Surrogate-model predictions

Formula & Symmetry & System & Method & Result \\
\hline
zinc telluride & F$\bar{4}$3m & diffusion of the Zr$_{Zn}$-Va$_{Zn}$ complex, zinc-blende, charge state 0 & surrogate r²SCAN & migration barrier 1.39 eV \\
monoclinic hafnium(IV) oxide & P2$_1$/c & nearest-neighbor Cr$_{i}$–Sr$_{Hf}$ pair & ML-HSE & complex binding energy for neutral defects (positive = bound) 5.56 eV \\